Machine-learning estimates, not calculations

ML-estimated r2SCAN+rVV10 run on monoclinic MoO₂ (101̄) on Pd₂Si (0001) finished: work per unit area to separate the interface into two free surfaces = 1.5 J m-2
ML-estimated r2SCAN+rVV10 run on C2/m Ga2O3(100) on F-43m InSb(100) finished: work per unit area to separate the interface into two free surfaces = 0.4 J m-2
ML-estimated r2SCAN+rVV10 run on film of Hf (0001) on α-cristobalite-type SiO₂ (111) (remark: this method failed a lab check: a work of adhesion's change between two substrates) finished: reversible work per unit area to separate the interface into two free surfaces = 2.2 J m-2
ML-estimated r2SCAN+rVV10 run on LiPb (011̄2) on Ca₂Al₂O₅ (010) (remark: this method failed a lab check: work of separation) finished: work per unit area to separate the interface into two free surfaces = 1.3 J m-2
ML-estimated r2SCAN+rVV10 run on Fe₃Si (111) on TiSi₂ (021) [Cmcm] finished: work per unit area to separate the interface into two free surfaces = 4 J m-2
ML-estimated r2SCAN+rVV10 run on film of Ni (111) on Pd₂Si (101̄1) (remark: this method has passed no lab check, and failed one on pairs that react) finished: reversible work per unit area to separate the interface into two free surfaces = 3.2 J m-2
ML-estimated r2SCAN+rVV10 run on film of Mo (110) on YAlO₃ (100) (remark: this method failed a lab check: a work of adhesion's change between two substrates) finished: reversible work per unit area to separate the interface into two free surfaces = 1.9 J m-2
ML-estimated r2SCAN+rVV10 run on SiTe₂ (011̄1) on HfB₁₂ (100) finished: work per unit area to separate the interface into two free surfaces = 1.5 J m-2
ML-estimated r2SCAN+rVV10 run on I4/mmm MoSi2(001) on P42/mnm MgF2(100) (remark: this method failed a lab check: work of separation) finished: work per unit area to separate the interface into two free surfaces = 0.5 J m-2
ML-estimated r2SCAN+rVV10 run on SrHg (110) on CrB₄ (100) finished: work per unit area to separate the interface into two free surfaces = 2.8 J m-2
ML-estimated r2SCAN+rVV10 run on Fd-3m LuIr2(111) on P63/mmc Ti2GaN(0001) finished: work per unit area to separate the interface into two free surfaces = 5.9 J m-2
ML-estimated r2SCAN+rVV10 run on YH₂ (110) on NaNO₃ (101̄1) (remark: this method failed a lab check: work of separation) finished: work per unit area to separate the interface into two free surfaces = 1.2 J m-2
ML-estimated r2SCAN+rVV10 run on TaSi₂ (0001) on In (110) finished: work per unit area to separate the interface into two free surfaces = 1.8 J m-2
ML-estimated r2SCAN+rVV10 run on cubic NbN (100) on PrOBr (001) (remark: this method failed a lab check: work of separation) finished: work per unit area to separate the interface into two free surfaces = 0.4 J m-2
ML-estimated r2SCAN+rVV10 run on film of Be (0001) on layered boron nitride-type BN (0001) (remark: this method failed its lab check) finished: reversible work per unit area to separate the interface into two free surfaces = 0.3 J m-2
ML-estimated r2SCAN+rVV10 run on film of Cr (110) on B-terminated TaB₂ (0001) (remark: this method has passed no lab check, and failed one on pairs that react) finished: reversible work per unit area to separate the interface into two free surfaces = 4.6 J m-2
ML-estimated r2SCAN+rVV10 run on film of Tl (0001) on Sr-terminated SrZrO₃ (101) (remark: this method failed a lab check: a work of adhesion's change between two substrates) finished: reversible work per unit area to separate the interface into two free surfaces = 0.6 J m-2
ML-estimated r2SCAN+rVV10 run on P4/mmm NbIr(110) on F-43m BeTe(100) (remark: this method failed a lab check: work of separation) finished: work per unit area to separate the interface into two free surfaces = 2.5 J m-2
ML-estimated r2SCAN+rVV10 run on RuO₂ (110) on Ca₃BN₃ (110) (remark: this method failed a lab check: work of separation) finished: work per unit area to separate the interface into two free surfaces = 2.2 J m-2
ML-estimated r2SCAN+rVV10 run on RbSmO₂ (101̄4) on Mg₃BN₃ (101̄0) finished: work per unit area to separate the interface into two free surfaces = 1.1 J m-2
ML-estimated r2SCAN+rVV10 run on P63mc KSnAs(10-10) on Cmcm BaZnOS(010) finished: work per unit area to separate the interface into two free surfaces = 0.5 J m-2
ML-estimated r2SCAN+rVV10 run on MoB (001) on SnS₂ (0001) (remark: this method failed a lab check: work of separation) finished: work per unit area to separate the interface into two free surfaces = 1.6 J m-2
ML-estimated r2SCAN+rVV10 run on Fm-3m ScSb(100) on R-3c NaNO3(10-14) (remark: this method failed a lab check: work of separation) finished: work per unit area to separate the interface into two free surfaces = 0.4 J m-2
ML-estimated r2SCAN+rVV10 run on PtSe₂ (0001) on NaF (100) (remark: this method failed a lab check: work of separation) finished: work per unit area to separate the interface into two free surfaces = 0.3 J m-2
ML-estimated r2SCAN+rVV10 run on Pm-3m PdCu3(110) on P4/mmm CoPt(100) finished: work per unit area to separate the interface into two free surfaces = 4.5 J m-2
ML-estimated r2SCAN+rVV10 run on Cs (111) on hexagonal C (0001) finished: work per unit area to separate the interface into two free surfaces = 0.3 J m-2
ML-estimated r2SCAN+rVV10 run on ScGe (111) on AuZn (110) finished: work per unit area to separate the interface into two free surfaces = 2 J m-2
ML-estimated r2SCAN+rVV10 run on Ni₃Se₂ (011̄2) on CaCd₂Sb₂ (0001) (remark: this method failed a lab check: work of separation) finished: work per unit area to separate the interface into two free surfaces = 0.4 J m-2
ML-estimated r2SCAN+rVV10 run on PaIr₃ (100) on Sr₃SnO (100) finished: work per unit area to separate the interface into two free surfaces = 2.7 J m-2
ML-estimated r2SCAN+rVV10 run on BaNbO₃ (100) on NdOCl (001) (remark: this method failed a lab check: work of separation) finished: work per unit area to separate the interface into two free surfaces = 1 J m-2
ML-estimated r2SCAN+rVV10 run on AlB2-type YSi₂ (101̄1) on TiAl (110) finished: work per unit area to separate the interface into two free surfaces = 2.5 J m-2
ML-estimated r2SCAN+rVV10 run on YRh₂ (110) on TaSb₂ (001) finished: work per unit area to separate the interface into two free surfaces = 3.7 J m-2